- orthorhombic AsGePZn (space group I212121, No. 24): ML-r²SCAN shifted to the HSE06 gap index of refraction along c at a wavelength of 589 nm 3.95
- hexagonal N7Si4SrYb (space group P63mc, No. 186): ML-r²SCAN shifted to the HSE06 gap index of refraction along c at a wavelength of 589 nm 2.06
- rhombohedral Al2Ca3Se6 (space group R3, No. 146): ML-r²SCAN+rVV10 shifted to the HSE06 gap index of refraction along c at a wavelength of 589 nm 2.32
- LuAl3Te6 (space group P-31c): ML-r²SCAN+rVV10 shifted to the HSE06 gap index of refraction along c at a wavelength of 589 nm 2.98
- LiAlNiF6 (space group P42nm): ML-r²SCAN+U shifted to the HSE06 gap index of refraction along c at a wavelength of 589 nm 1.45
- monoclinic Al2Cl8Fe (space group C2/m, No. 12): ML-r²SCAN+U shifted to the HSE06 gap index of refraction along c at a wavelength of 589 nm 1.73
- AcLaOS2 (space group P4/nmm): ML-r²SCAN shifted to the HSE06 gap index of refraction along c at a wavelength of 589 nm 2.39
- tetragonal Br4Li2Zn (space group I-42m, No. 121): ML-r²SCAN+rVV10 shifted to the HSE06 gap index of refraction along c at a wavelength of 589 nm 1.77
- CsCr(SeO4)2 (space group Immm): ML-r²SCAN shifted to the HSE06 gap with spin–orbit coupling index of refraction along c at a wavelength of 589 nm 1.75
- triclinic K2Mn2O12Ra3Sr3 (space group P-1, No. 2): ML-r²SCAN+U shifted to the HSE06 gap index of refraction along c at a wavelength of 589 nm 1.99
- trigonal Ho2O6Te (space group P321, No. 150): ML-r²SCAN shifted to the HSE06 gap index of refraction along c at a wavelength of 589 nm 1.90
- monoclinic CaFeO5V (space group C2/c, No. 15): ML-r²SCAN+U+rVV10 shifted to the HSE06 gap index of refraction along c at a wavelength of 589 nm 2.29